1. Se11MoO36 [Pmmm]: ML-HSE electronic permittivity 3.8